# Machine-learning estimates for real and hypothetical materials (not simulated directly)

When the (110) face of orthorhombic Bi4HfSc5 [Cmcm] is calculated with ML-r²SCAN, the work function is 3.7 eV.